Values estimated by a neural network for possibly hypothetical materials (not simulated directly).

According to ML-r2SCAN, Sc9Co3Sn4 (space group Pm-3m) has a shear modulus of 49 GPa.

According to ML-r2SCAN+rVV10, Ba₄La₄RhO (space group P-1) has a shear modulus of 8 GPa.

According to ML-r2SCAN, lanthanum cobaltite (space group R-3c) has a shear modulus of 93 GPa.

At the ML-r2SCAN level, Cu₃AmS₃ (space group C2/m) shows a shear modulus of 28 GPa.

According to ML-r2SCAN, La₅Zn₄In (space group P4/mmm) has a shear modulus of 25 GPa.

According to ML-r2SCAN+rVV10, Al₃O₄ (space group P2₁/m) has a shear modulus of 76 GPa.

At the ML-r2SCAN+rVV10 level, Tl₄Cu₅Sc₉S₁₈ (space group P31m) shows a shear modulus of 35 GPa.

At the ML-r2SCAN+rVV10 level, In₂₇P₂₆N (space group F-43m) shows a shear modulus of 33 GPa.

At the ML-r2SCAN level, BaPdGa₂As (space group Imm2) shows a shear modulus of 29 GPa.

At the ML-r2SCAN level, V₄MoC₄ (space group I4/m) shows a shear modulus of 177 GPa.

At the ML-r2SCAN level, Ba₄Sb₂O₉ (space group Pbam) shows a shear modulus of 39 GPa.

At the ML-r2SCAN level, Pr₅Sn₄ (space group Pnma) shows a shear modulus of 27 GPa.

At the ML-r2SCAN level, strontium peroxide (space group I4/m) shows a shear modulus of 36 GPa.

According to ML-r2SCAN, Li₂TaO₃ (space group P-1) has a shear modulus of 73 GPa.

According to ML-r2SCAN+U, BaNaAg₂Au₂F₄ (space group P2₁/c) has a shear modulus of 21 GPa.

According to ML-r2SCAN+rVV10, Pd₈RuSe₁₅ (space group R3) has a shear modulus of 26 GPa.

According to ML-r2SCAN+U, NiFeTi₂O₆ (space group P1) has a shear modulus of 75 GPa.

At the ML-r2SCAN level, HgCdSeS (space group R3m) shows a shear modulus of 15 GPa.

According to ML-LDA, Li₂Hg₂GeSe₃Te₂ (space group P-1) has a shear modulus of 12 GPa.

At the ML-r2SCAN level, CaTi₂Pt₄Sb₄ (space group I-42m) shows a shear modulus of 46 GPa.

At the ML-r2SCAN+U level, SbV₃O₁₀ (space group P1) shows a shear modulus of 48 GPa.

According to ML-r2SCAN+rVV10, CrCd₄Zn₃Sn₈Sb₁₆ (space group I-4) has a shear modulus of 18 GPa.

According to ML-r2SCAN, LuMn₂Fe₁₀ (space group Amm2) has a shear modulus of 67 GPa.

According to ML-r2SCAN+rVV10, C₆H₆NNaO₃S (space group P2₁/c) has a shear modulus of 8 GPa.

According to ML-r2SCAN, Ba₄Rh₆O₁₉ (space group I23) has a shear modulus of 44 GPa.

According to ML-r2SCAN, Ca₂Mg₂Cu₃ (space group C2/m) has a shear modulus of 22 GPa.

According to ML-r2SCAN, Co₃Zn (space group Cmce) has a shear modulus of 71 GPa.

According to ML-r2SCAN, CuTaC2 (space group R-3m) has a shear modulus of 96 GPa.

At the ML-r2SCAN level, Sr₂CaRu₂F₁₂ (space group P4/mbm) shows a shear modulus of 25 GPa.

At the ML-r2SCAN level, ErCuOS (space group R-3m) shows a shear modulus of 55 GPa.

According to ML-r2SCAN+rVV10, antimony sulfide (space group R-3m) has a shear modulus of 22 GPa.

According to ML-r2SCAN, Ag₃VS₄ (space group C2/c) has a shear modulus of 8 GPa.